Estimated by a model fitted to DFT

MgSe₂(100) grown on Pb₂OClF(010) by ML-predicted r2SCAN+rVV10 => W_sep 0.35 J/m²
P6/mmm HfB2(0001) on P42/mnm Ti2N(210) by ML-predicted r2SCAN+rVV10 => W_sep 6.59 J/m²